Surrogate-model predictions

estimated HSE06 gives Ca in place of one Ga atom paired with Cu substituting for Ga in zinc-blende GaAs a charge-neutral pair binding energy of 0.26 eV. estimated HSE06 predicts that F occupying one O site and the V_Mg defect on neighbouring sites in MgO (Fm-3m) (remark: shallow levels aren't counted) has a ε(0/-1) − E_V of 0.72 eV. ML-estimated HSE06 predicts that the 1NN complex of one Ti atom in place of a host Al atom with the Cl_N substitutional defect in wurtzite AlN has a binding energy at E_F = mid-gap of -0.26 eV. ML-HSE06 predicts that the nearest-neighbour configuration of a single Si atom replacing O and an interstitial F atom in monoclinic ZrO2 (P21/c) has an energy lowering upon pairing, Si_O(+5) + F_i(-1) → Si_O–F_i(+4) of 2.41 eV. ML-estimated r2SCAN gives B(Co) diffusing via V(Co) in CoSi2 (fluorite-type) a diffusion barrier of 2.51 eV. ML-predicted HSE06 gives the Na-on-Sc substitution immediately neighbouring the H_i defect in cubic Sc2O3 (Ia-3) a pair binding energy (Na_Sc(-2) + H_i(+1) → Na_Sc–H_i(-1)) of 0.95 eV. ML-HSE06 predicts that Na on Be's site next to Ni on Be's site in wurtzite BeO (P63mc) (remark: shallow levels aren't counted) has a E(0/-1) − E_VBM of 2.15 eV. estimated HSE06 predicts that one B atom in place of a host Si atom in the first coordination shell of the Cd_Si substitutional defect in alpha-quartz SiO2 (P3221) has a binding energy (attraction positive) for B_Si(-1) + Cd_Si(-1) → B_Si–Cd_Si(-2) of 0.27 eV. ML-predicted HSE06 predicts that a N atom occupying an O site next to Ta at a Zr site in HfZrO4 (Pc) (an ordered alloy) has a complex binding energy for total charge +4 of -0.36 eV. ML-HSE06 predicts that Ni on Hf's site next to Sn on Hf's site in polar orthorhombic HfO2 has a binding energy (positive if they attract) (Ni_Hf(-2) + Sn_Hf(0) → Ni_Hf–Sn_Hf(-2)) of 0.2 eV. ML-estimated HSE06 gives the first-neighbour pair formed by a vacancy on the Ge sublattice and Ru at a site normally held by Ge in zinc-blende SiGe (an ordered alloy) a binding energy (attraction positive) for Ru_Ge(0) + v_Ge(-2) → Ru_Ge–v_Ge(-2) of 1.22 eV. ML-estimated HSE06 gives the C_La-O_i pair in hexagonal La2O3 (remark: shallow levels aren't counted) a -1/-3 charge-state transition energy above the VBM of 4.27 eV. surrogate r2SCAN gives Co migration by the interstitial mechanism in YF3 (Pnma) (orthorhombic, charge +3) a migration barrier of 2.04 eV. surrogate HSE06 gives Be on Al's site next to a vacancy of Al in sapphire (Al2O3) (remark: shallow levels aren't counted) a transition level above valence band (0/-1) of 1.48 eV. ML-predicted HSE06 predicts that F on the S site beside Ca in place of one Mo atom in 2H-MoS2 (P63/mmc) has a complex binding energy with E_F at mid-gap of 1.99 eV. estimated r2SCAN predicts that Ti-site In with an adjacent Ti vacancy in rock-salt TiC has a migration enthalpy of 5.33 eV. estimated HSE06 predicts that Ag on Y's site next to Zr on Y's site in cubic Y2O3 (Ia-3) has a binding energy at E_F = mid-gap of 0.71 eV. ML-estimated HSE06 predicts that the Be_C-O_i complex in cubic diamond (C) (remark: shallow levels aren't counted) has a ε(0/-1) − E_V of 2.61 eV. ML-predicted HSE06 predicts that Cd on Ga's site next to Lu on Ga's site in wurtzite GaN (P63mc) has a binding energy (positive if they attract) (Cd_Ga(+1) + Lu_Ga(0) → Cd_Ga–Lu_Ga(+1)) of 0.06 eV. ML-predicted HSE06 predicts that substitutional Cl on the C site and the Sc_C substitutional defect side by side in 3C-SiC (F-43m) has a pair binding energy (Cl_C(+2) + Sc_C(-1) → Cl_C–Sc_C(+1)) of 1.18 eV. ML-HSE06 gives the nearest-neighbour pair of Si substituting for Zn and a single Ti atom replacing Zn in wurtzite ZnO a binding energy (positive if they attract) (Fermi level at the conduction band's bottom) of -0.46 eV. ML-predicted HSE06 predicts that a C atom at an interstitial site beside substitutional Ga on the O sublattice in rutile SnO2 has a binding energy (Fermi level at the valence band's top) of -4.62 eV. ML-estimated HSE06 predicts that As on O's site next to Si on Ga's site in β-Ga2O3 has a charge-neutral pair binding energy of 1.99 eV. ML-HSE06 gives a complex of a Ga atom occupying a B site and a N interstitial in BN (F-43m) a binding energy of the +2 complex of 0.35 eV.